Estimates, from a fitted model

For each compound: ML-estimated band gap [eV]; ML-estimated melting point T_m [K]; ML-estimated thermal conductivity [W/(m K)]
ZnC2(SeN)2 3.76 556 2.37
Ag$_3$InP$_2$ 0.57 959 2.32
Co$_2$S$_2$O$_7$ 4.16 1060 3.02
Mn$_6$TlSbS$_3$O$_6$ 1.94 1312 1.80
MgO0.04Te0.96 3.26 1416 4.18
Sr$_2$Rh$_3$Se$_{11}$O$_{33}$ 2.46 842 1.75
BaAl4Te7 2.33 1264 0.72
Ge$_{0.95}$Si$_{0.05}$C 2.51 1876 173
SrAgSbSe$_3$ 1.43 1000 0.461
Lu(CuTe)$_3$ 0.28 1309 1.11
GdH$_2$N$_{0.85}$Br$_{0.15}$O$_5$ [P2$_1$, #4] 4.59 844 1.46
Bi1.97As0.03Se3 0.37 962 1.02
Sb$_{1.72}$Sc$_{0.08}$Bi$_{0.24}$S$_{2.96}$ 1.42 875 0.81
MnTl$_4$I$_6$ [Pbam, #55] 2.66 663 0.336
Cs$_2$TiCu$_2$O$_4$ 2.76 1224 1.17
trigonal Li3NdAs2 [P-3m1, #164] 0.89 1590 2.92
CuSbSrS$_3$ 1.78 1025 0.78
Rb2CdGeO4 3.73 1362 1.85
KCuSn0.25Pb0.75Se3 0.94 859 0.57
BaB$_2$Pd$_3$O$_7$ 1.96 1469 4.74
Bi$_{0.85}$Sb$_{1.15}$Te$_{1.7}$Se$_{1.3}$ 0.22 888 0.79
Li$_{0.4}$Na$_{0.6}$NiO$_2$ 0.60 1388 5.7
BiSF 1.73 936 1.26
In$_{0.75}$Ga$_{0.25}$I$_3$ 2.48 538 0.54
Rb$_2$NaSmCl$_6$ [Fm$\bar{3}$m, #225] 6.28 1038 0.85
Nb1.5Ta0.5Sn2O7 2.51 1323 1.27
La$_2$NiIrO$_6$ 0.40 1865 3.05
CsTbZnSe2.82C0.18 2.29 1441 0.82
Rb$_2$Pt$_3$O$_4$ 1.66 1293 3.68
Li$_3$Mg$_2$PtO$_6$ [C2/m, #12] 2.59 1544 4.06
NaV$_2$F$_7$ 3.56 1160 2.93
CaLaVSb$_4$O$_{15}$ 3.10 1467 2.84